# ML estimates for possibly hypothetical materials (not simulated directly)

H₁₄C₁₆NO₃F₃ (space group Pca2₁)
functional: ML-r2SCAN+rVV10
predicted VBM–CBM gap: 3.50 eV

gallium titanium oxide (GaTiO₄) (space group P2₁/c), (110) facet
functional: ML-r2SCAN+rVV10
VBM depth below vacuum: 7.26 eV